To the reader: each result here is what a machine-learned model estimates the named functional would give, not a calculation or measurement. Some random noise has been added.

Here the segregation energy per dopant atom for the Ni_i defect at the interface between Sr5Si3 and SiGe(001) (remark: an idealized interface) is given by ML-predicted r²SCAN as -1.1 eV.
The ML-predicted r²SCAN minimum segregation energy (interface minus semiconductor interior, at the most favourable site) for one Ru atom in an interstitial position placed at the Cu-on-Si(110) interface (remark: an idealized interface) is -1.89 eV.
With ML-predicted r²SCAN, the segregation energy per dopant atom for an interface between Sc3Si5 and SiGe(001) containing a single Co interstitial (remark: an idealized interface) is about -2.5 eV.
We consider an interstitial Cr atom at the boundary between Si(110) and a film of V3Si (remark: an idealized interface), for which the ML-predicted r²SCAN interface segregation energy is -2.29 eV.
ML-predicted r²SCAN puts the segregation energy (minimum dopant energy over interface sites minus its energy within the semiconductor) for Zn at a site normally held by Ge at the TaPd2/Ge(110) interface (remark: an idealized interface) at about -1.4 eV.
